{"compound": "monolayer ZrS3 on a Tl(10-10) electrode", "method": "ML-r2SCAN+rVV10", "unrelaxed work of separation W_sep [J/m2]": 0.43}
{"compound": "monolayer PtSe2 on a VS2 electrode", "method": "ML-r2SCAN+rVV10", "unrelaxed work of separation W_sep [J/m2]": 0.31}
{"compound": "monolayer InSe on RhTe2", "method": "ML-r2SCAN+rVV10", "unrelaxed work of separation W_sep [J/m2]": 0.29}
{"compound": "monolayer GeSe on a TaC(100) electrode", "method": "ML-r2SCAN+rVV10", "unrelaxed work of separation W_sep [J/m2]": 0.90}
{"compound": "monolayer WS2 on a NbN(100) electrode", "method": "ML-r2SCAN+rVV10", "unrelaxed work of separation W_sep [J/m2]": 1.01}
{"compound": "monolayer BiOBr on a PdBi2 electrode", "method": "ML-r2SCAN+rVV10", "unrelaxed work of separation W_sep [J/m2]": 0.28}
{"compound": "monolayer SnSe on TiSe2", "method": "ML-r2SCAN+rVV10", "unrelaxed work of separation W_sep [J/m2]": 0.38}
{"compound": "monolayer h-BN on a VSe2 electrode", "method": "ML-r2SCAN+rVV10", "unrelaxed work of separation W_sep [J/m2]": 0.28}